## Bi [R-3m], dilute Au solute
ML-r²SCAN+rVV10 results
heat of solution with respect to the pure elemental solute: 0.82 eV

## Cr [Im-3m], dilute Pt solute
ML-DFT (r2SCAN) results
heat of solution with respect to the pure elemental solute: -0.20 eV